formula  symmetry  system  theory  remark  E(0/-) - E_VBM [eV]
ZnGeP2 (zinc germanium phosphide)  I-42d  substitutional aluminum impurity at the germanium site  ML-r2SCAN with HSE06 band edges  further charges may be stable  0.04